None of the values below was calculated or measured; each is a machine-learned estimate of what the named method would yield. Some random noise has been added.

Question: For a substitutional Be atom at the Nb/Ge(001) interface (remark: an idealized interface), what is the interfacial segregation energy in ML-estimated r2SCAN? Answer: about -0.9 eV.
ML-estimated r2SCAN predicts the segregation energy per atom (most stable interface position minus a position inside the semiconductor) for a single Ti interstitial at the interface between V3Ge and Si(110) (remark: an idealized interface) to be -2.1 eV.
Next is an interface between Rh and Ge(110) containing Au at an interstitial site (remark: an idealized interface), where ML-estimated r2SCAN puts the interface segregation energy (lowest-energy interface site minus semiconductor bulk site) at -2.23 eV.
The ML-estimated r2SCAN value of the interface segregation energy (referenced to the dopant inside the semiconductor, negative if the best interface site attracts it) for a single Sn atom replacing Si at the buried interface of TiSb-covered SiGe(001) (remark: an idealized interface) is about -0.6 eV.
For Ru at an interstitial site at an interface site in the NbO (relaxed from COD 1010410)/Si(111) stack (remark: an idealized interface), the segregation energy per atom (most stable interface position minus a position inside the semiconductor) at the ML-estimated r2SCAN level of theory is -1.2 eV.
With ML-estimated r2SCAN, the interfacial dopant segregation energy for a substitutional Zn atom at the Si(111) face beneath a layer of Pt (remark: an idealized interface) is -1.9 eV.
